Machine-learning estimates, not calculations

Q: What does ML-predicted r²SCAN+rVV10 give for P2/c InTaO$_4$(010) with a P4$_2$/mnm TiO$_2$(110) overlayer?
A: The interface separation energy is 0.55 J/m2.

Q: What does ML-predicted r²SCAN+rVV10 give for P-3m1 BaMg$_2$As$_2$(10-11) with a P6$_3$/mmc BN(0001) overlayer?
A: The interface separation energy is 0.31 J/m2.

Task: estimate the ML-predicted r²SCAN+rVV10 result for P4/mmm TiAl(110) on Pnma BiCuS2(001) (remark: this method failed a lab check: work of separation).
Answer: interface separation energy 1.97 J/m2

Task: estimate the ML-predicted r²SCAN+rVV10 result for Fm-3m Ag(100) on P6/mmm SrAg5(0001).
Answer: interface separation energy 2.13 J/m2